According to ML-DFT (r2SCAN), Ta in Ti at 700 K has a Gibbs free energy of grain boundary segregation of -0.21 eV.
According to ML-DFT (r2SCAN), Tl-doped Ag at 700 K has a Gibbs free energy of grain boundary segregation of -0.24 eV.
According to ML-DFT (r2SCAN), Se-doped Pd at 800 K has a Gibbs free energy of grain boundary segregation of -0.70 eV.
At the ML-DFT (r2SCAN) level, Zr-doped Ni at 400 K shows a Gibbs free energy of grain boundary segregation of -1.16 eV.
According to ML-DFT (r2SCAN), Y solute in hcp Co at 650 K has a Gibbs free energy of grain boundary segregation of -1.37 eV.
At the ML-DFT (r2SCAN) level, Hg-doped Cu at 850 K shows a Gibbs free energy of grain boundary segregation of -0.51 eV.
According to ML-DFT (r2SCAN), Au-doped Pt at 800 K has a Gibbs free energy of grain boundary segregation of -0.15 eV.
At the ML-DFT (r2SCAN) level, Ti-doped Pt at 450 K shows a Gibbs free energy of grain boundary segregation of -0.01 eV.
According to ML-DFT (r2SCAN), Ba-doped Pt at 800 K has a Gibbs free energy of grain boundary segregation of -1.92 eV.
At the ML-DFT (r2SCAN) level, K-doped Rh at 550 K shows a Gibbs free energy of grain boundary segregation of -1.74 eV.
At the ML-DFT (r2SCAN) level, P-doped Cu at 900 K shows a Gibbs free energy of grain boundary segregation of -0.83 eV.
According to ML-DFT (r2SCAN), La-doped W at 650 K has a Gibbs free energy of grain boundary segregation of -2.70 eV.
At the ML-DFT (r2SCAN) level, I-doped Ag at 550 K shows a Gibbs free energy of grain boundary segregation of -0.64 eV.
According to ML-DFT (r2SCAN), Tl-doped Au at 400 K has a Gibbs free energy of grain boundary segregation of -0.42 eV.
According to ML-DFT (r2SCAN), K-doped Ti at 800 K has a Gibbs free energy of grain boundary segregation of -0.49 eV.
According to ML-DFT (r2SCAN), H-doped Ni at 650 K has a Gibbs free energy of grain boundary segregation of -0.28 eV.
According to ML-DFT (r2SCAN), B-doped Ni at 450 K has a Gibbs free energy of grain boundary segregation of -1.63 eV.
According to ML-DFT (r2SCAN), La in Ag at 600 K has a Gibbs free energy of grain boundary segregation of -0.93 eV.
According to ML-DFT (r2SCAN), Ir in Mo at 650 K has a Gibbs free energy of grain boundary segregation of -1.27 eV.
According to ML-DFT (r2SCAN), I solute in hcp Co at 700 K has a Gibbs free energy of grain boundary segregation of -1.14 eV.
At the ML-DFT (r2SCAN) level, Mg-doped Ti at 500 K shows a Gibbs free energy of grain boundary segregation of -0.17 eV.
At the ML-DFT (r2SCAN) level, Ba-doped Ru at 400 K shows a Gibbs free energy of grain boundary segregation of -1.95 eV.
At the ML-DFT (r2SCAN) level, Be-doped Ir at 700 K shows a Gibbs free energy of grain boundary segregation of -0.67 eV.
At the ML-DFT (r2SCAN) level, In-doped Ag at 500 K shows a Gibbs free energy of grain boundary segregation of -0.13 eV.